Approximate values: calculated results with some random noise added.

Checked the approximate r2SCAN 3D migration energy Em (upper bound) for diffusion of La-site Si via La vacancies in hexagonal lanthanum oxide (No. 164, -2 charge state) (remark: The lowest form's or the saddle's largest moves, in the smaller cell and then in HSE06, add up to over 0.8 Å, so HSE06's value is less sure) and got 3.32 eV.
Applied to Hf migration by the interstitial mechanism in GaN (P63mc, wurtzite, charge +2) (remark: In r2SCAN a form with the displaced host atom further from the guest, or the host further rearranged, lies up to 0.1 eV below the lowest compact form), approximate r2SCAN gives the migration barrier in the (0 0 1) plane as 2.40 eV.
Our approximate r2SCAN estimate of the dopant energy in bulk Ge relative to bulk Si0.25Ge0.75 for the Ge/Si0.25Ge0.75(001) heterojunction with an interfacial Ge or Si atom replaced by Te (at a coverage of 1.59 × 10¹⁴ atoms cm⁻²) (remark: the alloy is an ordered stand-in) is about 0.04 eV.
For the Mg-Li pair (Mg_Si–Li_i) in quartz (silica) (No. 154), approximate r2SCAN gives the (1+/0) CTL above the VBM as about 0.33 eV.
The approximate r2SCAN functional places the (0/1-) CTL above the VBM for the S-Ti pair (S_N–Ti_Al) in wurtzite aluminum nitride (remark: at or just beyond a band edge in HSE06) at 5.18 eV.
Next is rhombohedral lanthanum aluminate (11-20) on top of cubic cadmium selenide (110), where approximate r²SCAN+rVV10 with HSE06 band edges puts the valence-band offset (LaAlO3 minus CdSe) at about -1.99 eV.
Property: dopant energy in bulk Si relative to bulk Si0.75Ge0.25; system: Br as an interstitial at the interface of Si on Si0.75Ge0.25(001) (1.66×10¹⁴ per cm²) (remark: the alloy is an ordered stand-in); approximate r2SCAN value: about 0.06 eV.
For Ga for Si in plane 2 (site 4, with 1 Ti and 4 Si as neighbours) at a contact of amorphous Ti0.50Si0.50 on Si, sample 19, we find the approximate r²SCAN (VASP, relaxed, force limit: 0.01) electron barrier height shift to be 0.2 eV.
Approximate r²SCAN+rVV10 with HSE06 band edges | ScAlN2(100) [wurtzite (11-20)] with a titanium(0001) overlayer (remark: this method failed a lab check: a barrier's change between two metals on one substrate) | barrier height ΦBp | 2.63 eV
Q: What is the approximate HSE06 interfacial segregation energy relative to bulk In0.5Al0.5As for Mn substituting for Al, Ga or In at the In0.5Al0.5As/In0.5Ga0.5As(001) interface (at a coverage of 1.44 × 10¹⁴ atoms cm⁻²)? A: 0.0 eV.
This section concerns bismuth ferrite (11-20) on top of ceria(110), whose conduction-band offset (BiFeO3 minus CeO2) in approximate r²SCAN+rVV10 with HSE06 band edges is about 0.91 eV.
With exchange and correlation described by approximate r²SCAN+rVV10 with HSE06 band edges, the valence-band offset (WS2 minus Bi2Te2Se) for Bi2Te2Se/tungsten disulfide bilayer (remark: this method failed a lab check: barrier for holes) is 0.09 eV.
We consider O_i at the GaAs/Ge(001) heterointerface (at a coverage of 0.78 × 10¹⁴ atoms cm⁻²) (remark: a nearly equal site gives another shift), for which the approximate r2SCAN interfacial segregation energy relative to bulk GaAs is -0.63 eV.
Based on approximate r2SCAN, the migration energy barrier along the [0 0 1] direction for diffusion of Zr-site La via Zr vacancies in monoclinic zirconia (No. 14, -5 charge state) is estimated at about 3.00 eV.
Note that the approximate r²SCAN+rVV10 with HSE06 band edges barrier height ΦBn for Pm-3m YPd3(111) on C2/c Ta2O5(100) (remark: this method failed a lab check: a barrier's change between two metals on one substrate) is 0.20 eV.
